Surrogate-model predictions

crystal & symmetry & case & theory & remark & result \\
\hline
4H-SiC & P63mc & Sc on C's site next to interstitial N & ML-predicted HSE06 & shallow levels aren't counted & double acceptor level (-/2-) above E$_{v}$ 2.71 eV \\
polar orthorhombic hafnium oxide & Pca2$_{1}$, no. 29 & pair made of an As substitutional on O and a Ti substitutional on Hf (As$_{O}$–Ti$_{Hf}$) & ML-HSE06 & - & binding energy (positive means attraction) for neutral defects 0.85 eV \\
α-Al2O3 & R-3c & F on O's site next to Fe on Al's site & ML-predicted HSE06 & - & binding energy (positive means attraction) for (F$_{O}$–Fe$_{Al}$)[2-] from F$_{O}$[-] + Fe$_{Al}$[-] 1.5 eV \\
wurtzite gallium nitride & - & pair made of a Li substitutional on Ga and a Si substitutional on N (Li$_{Ga}$–Si$_{N}$) & ML-estimated HSE06 & - & binding energy (positive means attraction) for (Li$_{Ga}$–Si$_{N}$)[3+] from Li$_{Ga}$[0] + Si$_{N}$[3+] 6.04 eV \\